Neural-network predictions for real and hypothetical materials (not calculations)

Calculations on Mn2Pd5Cu (space group I4/mmm, No. 139) with ML-r2SCAN yield a volume-normalized absorption cross section of a small nanosphere in water (400–700 nm) of 13.4 μm²/μm³. With ML-r2SCAN, we obtain for TaNiRhCu (space group I-4m2, No. 119) a volume-normalized absorption cross section of a small nanosphere in water (400–700 nm) of 9.6 μm²/μm³. With ML-r2SCAN, we obtain for Sr3Au8In3 (space group C2/m, No. 12) a volume-normalized absorption cross section of a small nanosphere in water (400–700 nm) of 24.1 μm²/μm³. Calculations on Ba3Pd2Mg3 (space group Cmcm, No. 63) with ML-r2SCAN yield a volume-normalized absorption cross section of a small nanosphere in water (400–700 nm) of 31.8 μm²/μm³. Calculations on Hf2IrIn (space group P4/mmm, No. 123) with ML-r2SCAN yield a volume-normalized absorption cross section of a small nanosphere in water (400–700 nm) of 11.9 μm²/μm³. With ML-r2SCAN, we obtain for Hg2ZrGa (space group Fm-3m) a volume-normalized absorption cross section of a small nanosphere in water (400–700 nm) of 11.4 μm²/μm³. With ML-r2SCAN, we obtain for CuRh4Al3 (space group Pmmm, No. 47) a volume-normalized absorption cross section of a small nanosphere in water (400–700 nm) of 16.3 μm²/μm³. Calculations on CaNiSn (space group C2/m, No. 12) with ML-r2SCAN yield a volume-normalized absorption cross section of a small nanosphere in water (400–700 nm) of 23.1 μm²/μm³. With ML-r2SCAN, we obtain for Y2NiRuZn (space group Imm2, No. 44) a volume-normalized absorption cross section of a small nanosphere in water (400–700 nm) of 14.6 μm²/μm³. With ML-r2SCAN+rVV10, we obtain for In4Sn2S5 (space group R-3m) a volume-normalized absorption cross section of a small nanosphere in water (400–700 nm) of 11.5 μm²/μm³. Calculations on Ga2GePd3Au3 (space group Cmmm) with ML-r2SCAN yield a volume-normalized absorption cross section of a small nanosphere in water (400–700 nm) of 17.8 μm²/μm³. Calculations on BaPt2Ge (space group Pmmn, No. 59) with ML-r2SCAN yield a volume-normalized absorption cross section of a small nanosphere in water (400–700 nm) of 21.4 μm²/μm³. With ML-r2SCAN, we obtain for Dy4Y2Ni6Pd3 (space group P-6m2, No. 187) a volume-normalized absorption cross section of a small nanosphere in water (400–700 nm) of 15.8 μm²/μm³. With ML-r2SCAN, we obtain for BPdPt2 (space group P4/mmm, No. 123) a volume-normalized absorption cross section of a small nanosphere in water (400–700 nm) of 13.8 μm²/μm³. With ML-r2SCAN+rVV10, we obtain for EuBe2P2 (space group P-3m1) a volume-normalized absorption cross section of a small nanosphere in water (400–700 nm) of 5.89 μm²/μm³. Calculations on Ta2AsAu2 (space group I4/mmm) with ML-r2SCAN yield a volume-normalized absorption cross section of a small nanosphere in water (400–700 nm) of 12.3 μm²/μm³.